Rough figures, taken from calculations and perturbed at random

Task: estimate the approximate HSE06 result for the nearest-neighbour configuration of Sn occupying one Si site and interstitial C in Si-I.
Answer: binding energy (positive if they attract) (between neutral defects) 0.59 eV

Task: estimate the approximate HSE06 result for the 1NN complex of C occupying one O site with Ca substituting for Al in α-Al2O3 (R-3c) (remark: C_O–Ca_Al(+5) may not be converged; C_O(+6) may not be converged).
Answer: complex binding energy for total charge +5 5.04 eV

Task: estimate the approximate HSE06 result for substitutional F on the N site and the Si-on-Ga substitution side by side in wurtzite GaN.
Answer: binding energy (Fermi level at mid-gap) -1.34 eV

Task: estimate the approximate HSE06 result for the F_C substitutional defect next to P on the C sublattice in 4H-SiC.
Answer: fixed-charge binding energy (q = 0) 1.62 eV

Q: What does approximate HSE06 give for Sr replacing a Hf atom beside substitutional F on the O sublattice in monoclinic HfO2 (P21/c) (remark: the host may rearrange around Sr_Hf(0))?
A: The binding energy with pair and constituents neutral is 4.45 eV.

Task: estimate the approximate HSE06 result for interstitial oxygen paired with interstitial oxygen in β-Ga2O3.
Answer: pair binding energy at total charge 0 0.5 eV

Task: estimate the approximate HSE06 result for substitutional Zr on the Si site directly beside the O_i defect in α-quartz SiO2.
Answer: transition level above valence band (0/-1) 3.58 eV

Task: estimate the approximate HSE06 result for C on the N site paired with Si on the Al site in wurtzite AlN.
Answer: energy of the +2/+1 transition above the valence band top 0.14 eV

Q: What does approximate HSE06 give for substitutional Sr on the Hf site in the first coordination shell of Ta at a site normally held by Hf in HfZrO4 (Pc) (an ordered alloy)?
A: The ε(-1/-2) above the valence band maximum is 5.46 eV.

Task: estimate the approximate HSE06 result for O on P's site next to P on In's site in zinc-blende InP.
Answer: binding energy (attraction positive) for O_P(+1) + P_In(+2) → O_P–P_In(+3) 0.38 eV

Task: estimate the approximate HSE06 result for F on O's site next to Sr on Zr's site in monoclinic ZrO2 (P21/c).
Answer: energy released by the reaction F_O(+1) + Sr_Zr(-2) → F_O–Sr_Zr(-1) 1.24 eV